Estimates for ideal, clean interfaces

crystal & method & remark & work of separation [J/m²] \\
\hline
hexagonal Hf5Ge3(10-10) on top of hexagonal LiO(10-10) & surrogate r2SCAN+rVV10 & this method failed a lab check: work of separation & 5.64 \\
Ca(111) coating on Mo2N(101) (anti-anatase structure) & surrogate r2SCAN+rVV10 & this method has passed no lab check, and failed one on pairs that react & 2.83 \\
orthorhombic Ta5B6(010) on top of marcasite-type CuSe2(101) & surrogate r2SCAN+rVV10 & - & 2.26 \\
Ag(111) on BaO-ended BaTiO3(001) (cubic perovskite structure) & surrogate r2SCAN+rVV10 & this method failed a lab check: a work of adhesion's change between two substrates & 0.61 \\
cubic MgPd(110) on top of hexagonal Co(0001) & surrogate r2SCAN+rVV10 & - & 3.13 \\
P-6m2 WC(11-20) on I4/mcm Nb5Si3(110) & surrogate r2SCAN+rVV10 & - & 4.38 \\
orthorhombic TiSi(001) on top of ZrSi2-type HfGe2(010) & surrogate r2SCAN+rVV10 & - & 2.74 \\
L10 NbIr(101) on top of rock-salt LiF(100) & surrogate r2SCAN+rVV10 & this method failed a lab check: work of separation & 0.84 \\
tetragonal TiAl3(001) on top of cubic ScAuSn(110) & surrogate r2SCAN+rVV10 & this method failed a lab check: work of separation & 2.59 \\
pyrochlore Bi2Ru2O7(111) on top of cubic Fe(111) & surrogate r2SCAN+rVV10 & - & 2.75 \\
I4mm Pb2ZrTiO6(100) [perovskite (110)] on Fd-3m MgAl2O4(110) & surrogate r2SCAN+rVV10 & - & 2.89 \\
Pb(111) coating on SrMoO3(110) (cubic perovskite structure) & surrogate r2SCAN+rVV10 & this method has passed no lab check, and failed one on pairs that react & 0.76 \\
fcc Rh(111) on top of hexagonal SrAg5(11-21) & surrogate r2SCAN+rVV10 & - & 2.78 \\
Os(0001) coating on TiSi-terminated Ti5Si3(10−11) (Mn5Si3 structure) & surrogate r2SCAN+rVV10 & this method has passed no lab check, and failed one on pairs that react & 4.23 \\
fcc Pt(111) on top of foordite SnNb2O6(100) & surrogate r2SCAN+rVV10 & this method failed a lab check: work of separation & 1.48 \\
TiSi2(001) (Fddd) on top of Heusler Co2FeGa(100) & surrogate r2SCAN+rVV10 & - & 4.14 \\